Crystal	Symmetry	System	Method	Remark	(0/-) CTL above the VBM [eV]
BeHgS₂	I4̄2d	Be-site vacancy	ML-HSE06	further charges may be stable	0.94